{"compound": "PbTiO3/LaSc0.75Y0.25O3 on La0.5Bi0.5ScO3(001)", "method": "an ML model of a dielectric-dependent hybrid with spin–orbit coupling", "remark": "this method failed a lab check", "barrier height for electrons going from PbTiO₃ to LaSc₀.₇₅Y₀.₂₅O₃ [eV]": 3.0}
{"compound": "KNbO3/Ba0.5Ca0.5Hf0.25Ti0.75O3 on LaScO3(001)", "method": "an ML model of a dielectric-dependent hybrid with spin–orbit coupling", "remark": "this method failed a lab check", "barrier height for electrons going from KNbO₃ to Ba₀.₅Ca₀.₅Hf₀.₂₅Ti₀.₇₅O₃ [eV]": 0.6}